* AgFeZr₂F₁₁ (space group C2/m): ML-r2SCAN+U predicted smallest direct gap 2.81 eV
* HgZnS₂ (space group Pmn2₁), Li-on-Zn substitution (LiZn): ML-r2SCAN with HSE06 band edges (remark: further charges may be stable) (0/−) CTL below the CBM 1.43 eV